Neural-network predictions for possibly hypothetical materials:

Q: What does ML-r²SCAN give for K₂CoAgH₆ [P1̄]?
A: The E is 29 GPa.